Crystal & Symmetry & System & Theory & Specific surface energy [J/m^2] \\
\hline
CsCrN2(331) slab & Fd-3m, #227 & - & ML-LDA & 0.8 \\
RbGdS2(0001) slab & R-3m, #166 & - & ML-r²SCAN+rVV10 & 0.6 \\
Sr3Th9Cu3As14 & P31m & (0001) surface & ML-r²SCAN+rVV10 & 1.0 \\
Ba4LuTaO8(101) slab & Cmmm, #65 & - & ML-r²SCAN & 0.9 \\